Neural-network predictions for possibly hypothetical materials

[ML-r²SCAN with HSE06's shift] non-crystalline Se-Ge-Ga (14 at.% Ge and 11 at.% Ga, balance Se) (remark: a learned potential made the glass; this method failed a lab check): predicted Tauc gap = 1.56 eV
[ML-r²SCAN] Sr4Mg10SiNi2Sb [Cmcm]: predicted band gap = 0.00 eV
[ML-r²SCAN with HSE06 band edges] CaIn2O4 (calcium indate) [Fd-3m], H_O defect, Δμ at the growth limit of lowest defect ΔH_f (remark: further charges may be stable): formation energy with Fermi level in mid gap = 0.47 eV
[ML-r²SCAN] Pd2HgTi18N3 [R-3], (11-20)-oriented surface: work function = 3.44 eV
[ML-HSE] AlGaAg2S4 [I-4], Si_Al defect (remark: further charges may be stable): transition level above valence band (+1/0) = 2.65 eV
[ML-r²SCAN+rVV10 with HSE06 band edges] Tl(0001)/zinc blende-structured SiC(110) interface: electron barrier = 0.57 eV
[ML-r²SCAN] In3FeBi4 [P-43m], (111) surface: surface energy = 0.35 J/m2
[ML-r²SCAN+rVV10 with HSE06 band edges] YSi(111) (Cmcm)/Gd2Ti2O7(100) (Fd-3m) interface (remark: this method failed a lab check; 4f levels left out): electron barrier = 0.49 eV
[ML-r²SCAN+rVV10] Au(111) on KBr(110) (rock salt structure) (remark: this method failed a lab check): work of separation = 0.44 J/m²
[ML-HSE06+SOC] GaAs0.25P0.75/In0.0625Al0.75Ga0.1875As0.3125P0.6875 on GaAs(001) (remark: this method failed a lab check): electron barrier from the first layer into the second = -0.20 eV
[ML-r²SCAN with HSE06 band edges] VCoSi/AlSb(001) (remark: this method failed a lab check): electron barrier = 1.08 eV
[ML-r²SCAN+rVV10] Ca3Li4P4 [Immm], neutral V_Ca defect, under calcium-rich conditions: formation energy = 3.89 eV